ML estimates for materials that may not exist

crystal, symmetry, case, theory, remark, result
Cu₂CdSiS₄, "P-1, triclinic", (02-1) facet, ML-r2SCAN+rVV10, -, ionization potential 5.3 eV
monolayer PbI2 on Pb(100), -, -, ML-r2SCAN+rVV10 with HSE06 band edges, this method failed a lab check, electron barrier -0.2 eV
HfNi₂Ga on an InGaP₂ (001) substrate, -, -, ML-r2SCAN with HSE06 band edges, this method failed a lab check, electron barrier 0.7 eV
"potassium magnesium hydride (100) on Rb₂HgO₂ (110), fit 2", -, -, ML-r2SCAN+rVV10 with HSE06 band edges, -, valence offset (film less substrate) 0.9 eV
Hf₃Sc₈As₃Se₃S₆, "P1, triclinic", -, ML-r2SCAN+rVV10, -, plasma frequency 3.5 eV
LaYAl₄Ge₁₄Pt₅, "P2/m, monoclinic", -, ML-DFT-r2SCAN, -, energy of formation -0.5 eV per atom
bcc tungsten, -, isolated La solute atom, ML-DFT-r2SCAN, -, heat of solution from its element 4.8 eV
NiGe3, P63/mmc, -, ML-DFT-r2SCAN, -, plasma frequency 6.6 eV
glassy Si₀.₅₁C₀.₀₈N₀.₄₁ (2.334 g/cm3), -, -, ML-DFT-r2SCAN, a learned potential made the glass, static dielectric constant 9
Cr6Tc2O, Fm-3m, (111) surface, ML-DFT-r2SCAN, -, work function 4.6 eV
intermetallic Hf₃Al₂, "P4₂/mnm, tetragonal", (211) facet, ML-DFT-r2SCAN, -, work function 4.0 eV
AlSbO₄ (aluminum antimonate), "I4₁md, tetragonal", (100) facet, ML-DFT-r2SCAN, -, ionization potential 7.9 eV